Predictions of a model fitted to DFT for real and hypothetical materials

ML-r2SCAN and PBEsol+U run on Cr8 Cu2 Ga4 Ge1 S20 (space group F-43m) finished: largest harvesting figure = 0.10 GPa
ML-r2SCAN meta-GGA run on Ge1 Lu2 N4 Zn1 (space group I-42m) finished: largest harvesting figure = 11.51 GPa